Surrogate-model predictions

* CuPd (110) deposited on Zr-ended orthorhombic perovskite-type CaZrO3 (010): surrogate r2SCAN+rVV10 (remark: this method failed a lab check: a work of adhesion's change between two substrates) work of separation 1.39 J/m²
* Au (111)/Hf2Ge (112): surrogate r2SCAN+rVV10 work of separation 3.62 J/m²
* GaAs (100)/tetragonal HfO2 (001): surrogate r2SCAN+rVV10 work of separation 0.54 J/m²
* Cs2S (001)/AgGaSe2 (110): surrogate r2SCAN+rVV10 work of separation 0.43 J/m²
* TaAs (001)/CaIn2P2 (0001): surrogate r2SCAN+rVV10 (remark: this method failed a lab check: work of separation) work of separation 2.68 J/m²
* CoSi (100)/InBr (010): surrogate r2SCAN+rVV10 (remark: this method failed a lab check: work of separation) work of separation 1.15 J/m²
* TaSi2 (10-10)/Ca4Sb2O (001): surrogate r2SCAN+rVV10 (remark: this method failed a lab check: work of separation) work of separation 1.48 J/m²
* Pm-3m YbHg(110) on I-42d CuInTe2(110): surrogate r2SCAN+rVV10 (remark: this method failed a lab check: work of separation) work of separation 1.47 J/m²
* Ga(010) on Pd-ended PdCoO2(0001) (delafossite structure): surrogate r2SCAN+rVV10 (remark: this method has passed no lab check, and failed one on pairs that react) work of separation 4.11 J/m²
* In(101) on PbWO4(101) (scheelite structure): surrogate r2SCAN+rVV10 (remark: this method failed a lab check: a work of adhesion's change between two substrates) work of separation 0.45 J/m²
* TiSi2 (001) (Cmcm)/RbSmO2 (10-11): surrogate r2SCAN+rVV10 (remark: this method failed a lab check: work of separation) work of separation 0.93 J/m²
* NdMg2 (111)/AlGaN2 (010) [wurtzite (10-10)]: surrogate r2SCAN+rVV10 (remark: this method failed a lab check: work of separation) work of separation 2.67 J/m²
* Ti8C5 (01-12)/PbBrF (001): surrogate r2SCAN+rVV10 (remark: this method failed a lab check: work of separation) work of separation 0.79 J/m²
* YH2 (111)/Mg2Ge (110): surrogate r2SCAN+rVV10 (remark: this method failed a lab check: work of separation) work of separation 1.23 J/m²
* TiAl3 (112)/Gd2BiO2 (001): surrogate r2SCAN+rVV10 work of separation 2.01 J/m²
* In (101) deposited on ζ-Fe2N-type W2C (111): surrogate r2SCAN+rVV10 (remark: this method has passed no lab check, and failed one on pairs that react) work of separation 2.35 J/m²
* Fdd2 Ba3P4(010) on Cmc21 K2S3(110): surrogate r2SCAN+rVV10 work of separation 0.62 J/m²
* NbIr3 (111)/LaCrO3 (110): surrogate r2SCAN+rVV10 (remark: this method failed a lab check: work of separation) work of separation 2.1 J/m²
* Pnma Ni2Si(001) on Pnnm Zr2Se(110): surrogate r2SCAN+rVV10 work of separation 3.88 J/m²
* tetragonal MoO2 (100)/Li2PdO2 (001): surrogate r2SCAN+rVV10 (remark: this method failed a lab check: work of separation) work of separation 0.58 J/m²
* Fm-3m LaMg3(111) on P6/mmm TiB2(0001): surrogate r2SCAN+rVV10 work of separation 4.05 J/m²
* Ta3B2 (111)/BaI2 (001): surrogate r2SCAN+rVV10 (remark: this method failed a lab check: work of separation) work of separation 0.97 J/m²
* CuGaS2 (110)/AgI (110): surrogate r2SCAN+rVV10 work of separation 0.34 J/m²
* Sc (0001) deposited on Pt-ended delafossite-type PtCoO2 (0001): surrogate r2SCAN+rVV10 (remark: this method has passed no lab check, and failed one on pairs that react) work of separation 7.01 J/m²